HfN(100) [Fm3̄m] covered by IrO₂(101) [P4₂/mnm] was studied in ML-r²SCAN+rVV10, where its contact potential difference equals 3.11 eV.